Estimates for ideal, clean interfaces

CoB(001) grown on LiPb(101̄1) | surrogate r²SCAN+rVV10 | work of separation 2.18 J/m²
P-3m1 Zr5Te6(11-20) on P-421m BaS3(001) | surrogate r²SCAN+rVV10 (remark: this method failed a lab check: work of separation) | work of separation 2.25 J/m²
CoPt(101) grown on HfMo₂(111) | surrogate r²SCAN+rVV10 | work of separation 5.02 J/m²
LiZn(110) grown on BaGeF₆(011̄2) | surrogate r²SCAN+rVV10 (remark: this method failed a lab check: work of separation) | work of separation 0.86 J/m²
cubic ZnS(111)A grown on RbPrSe₂(0001) | surrogate r²SCAN+rVV10 | work of separation 0.23 J/m²
KF(100) grown on HfSe₃(001) | surrogate r²SCAN+rVV10 | work of separation 0.24 J/m²
P63/mmc Zr2InN(0001) on P63/mmc Sm(0001) | surrogate r²SCAN+rVV10 | work of separation 2.84 J/m²
Hf(0001)/HfC(001) (rock salt type) interface | surrogate r²SCAN+rVV10 (remark: this method has passed no lab check, and failed one on pairs that react) | work of separation 3.13 J/m²
Sr₂ZnN₂(001) grown on cubic CdSe(100) | surrogate r²SCAN+rVV10 | work of separation 0.87 J/m²
Ti(0001)/Mo-terminated Mo₂B(001) (CuAl2 type) interface | surrogate r²SCAN+rVV10 (remark: this method has passed no lab check, and failed one on pairs that react) | work of separation 5.19 J/m²
Bi(0001) grown on 4H SiC(101̄0) | surrogate r²SCAN+rVV10 (remark: this method failed a lab check: work of separation) | work of separation 1.23 J/m²
Fm-3m ThN(100) on Pm-3m Na3OCl(100) | surrogate r²SCAN+rVV10 (remark: this method failed a lab check: work of separation) | work of separation 1.65 J/m²
P42/mnm MgH2(110) on P42/mnm TiO2(110) | surrogate r²SCAN+rVV10 | work of separation 1.61 J/m²
TiRu(100) grown on AlGaN₂(110) [wurtzite (10-10)] | surrogate r²SCAN+rVV10 (remark: this method failed a lab check: work of separation) | work of separation 2.85 J/m²
P42/mnm MoO2(100) on Pm-3m TmMg(100) | surrogate r²SCAN+rVV10 | work of separation 3.69 J/m²
Ge₂ON₂(100) grown on LiCoO₂(0001) | surrogate r²SCAN+rVV10 | work of separation 1.68 J/m²
P-62m Pd2Si(10-10) on Pm-3m ScPt(110) | surrogate r²SCAN+rVV10 | work of separation 2.98 J/m²
NbC(100) grown on Ba₂ZnBi₂(010) | surrogate r²SCAN+rVV10 (remark: this method failed a lab check: work of separation) | work of separation 0.87 J/m²
Pbam Y4C5(010) on Pnnm RuSb2(010) | surrogate r²SCAN+rVV10 (remark: this method failed a lab check: work of separation) | work of separation 1.7 J/m²
Y₃Ge₅(010) grown on Ba₂ZrO₄(110) | surrogate r²SCAN+rVV10 (remark: this method failed a lab check: work of separation) | work of separation 1.38 J/m²
PdHg(110) grown on Nb₃Sn(110) | surrogate r²SCAN+rVV10 | work of separation 3.22 J/m²
P21/m Ir4Si5(001) on Fd-3m MgRh2O4(100) | surrogate r²SCAN+rVV10 (remark: this method failed a lab check: work of separation) | work of separation 4.03 J/m²
P-3m1 NiTe2(0001) on R-3m Sb(0001) | surrogate r²SCAN+rVV10 | work of separation 0.37 J/m²
HfB₂(112̄0) grown on TeO₃(011̄2) | surrogate r²SCAN+rVV10 (remark: this method failed a lab check: work of separation) | work of separation 5.45 J/m²